# Properties predicted by machine learning (not first-principles results)

When the dugganite-type Pb3Mn3(TeO6)(PO4)2(10-12) surface is calculated with ML-r2SCAN, the ionization energy is 5.08 eV.
When the (100) face of FeNbO4 (iron orthoniobate) in C2/c is calculated with ML-r2SCAN+U+rVV10, the ionization energy is 7.79 eV.
When the Cu2MgSiS4(110) surface in I-42m is calculated with ML-r2SCAN, the ionization energy is 5.35 eV.
When the K2BaS12O12(11-1) surface in P2/c is calculated with ML-r2SCAN+U, the ionization energy is 6.22 eV.
When the RbV3O7(001) surface in C2/m is calculated with ML-r2SCAN, the ionization energy is 3.49 eV.
We ran ML-r2SCAN on the (21-30) surface of KSrScMoO6 in P63mc and found that its ionization energy is 5.86 eV.
When the Fr2PuI6(10-2) surface in P2_1/c is calculated with ML-r2SCAN+rVV10, the ionization energy is 5.92 eV.
When the BaCuFeF7(001) surface in Cc is calculated with ML-r2SCAN+U, the ionization energy is 7.14 eV.
When the RbPaS3(111) surface in Pm-3m is calculated with ML-r2SCAN+rVV10, the ionization energy is 5.33 eV.
We ran ML-r2SCAN+U on the (11-1) surface of SrMn2F6 in C2/m and found that its ionization energy is 5.86 eV.
We ran ML-r2SCAN on the CsYH4(101) surface in I4_1/a and found that its ionization energy is 4.80 eV.
We ran ML-r2SCAN+rVV10 on the RbNaTl6Rh3Br17(-121) surface in P-1 and found that its ionization energy is 5.91 eV.
We ran ML-r2SCAN on the (110) face of TlGaTe2 (thallium gallium telluride) in I4/mcm and found that its ionization energy is 4.54 eV.
We ran ML-r2SCAN+rVV10 on the (101) surface of BaThN2 in P4/mnc and found that its ionization energy is 2.26 eV.
When the (010) face of Na3VO4 (trisodium vanadate) in Pmn2_1 is calculated with ML-PBEsol, the ionization energy is 5.04 eV.
We ran ML-r2SCAN+D4 on the (100) surface of As2Ca3 in C2/m and found that its ionization energy is 3.55 eV.
When the (001) face of Sr2SnO4 (strontium orthostannate) in Pnma is calculated with ML-r2SCAN+rVV10, the ionization energy is 4.99 eV.
We ran ML-r2SCAN on the (001) surface of Ca4HfN4 in P-1 and found that its ionization energy is 2.21 eV.
We ran ML-r2SCAN+rVV10 on the Y2MgTe4(100) surface in Pnma and found that its ionization energy is 5.83 eV.
When the BaMgCdP2(11-3) surface in P2_1/c is calculated with ML-PBEsol, the ionization energy is 3.78 eV.
When the (001) face of KTaO3 (KTO) in Pmma is calculated with ML-r2SCAN, the ionization energy is 5.51 eV.
When the (111) face of Ti(CO3)2 (titanium(IV) carbonate) in Pa-3 is calculated with ML-r2SCAN, the ionization energy is 7.98 eV.
When the ScPaS4(20-1) surface in C2/m is calculated with ML-r2SCAN, the ionization energy is 6.62 eV.
We ran ML-r2SCAN on the (010) surface of MgGa2O4 in P21/c and found that its ionization energy is 6.88 eV.